{"compound": "copper zirconium tantalum sulfide CuZrTaS₅", "space_group": "Cmc2₁", "method": "ML-DFT-r2SCAN", "magnitude of the hydrostatic piezoelectric strain constant [pC/N]": 2.71}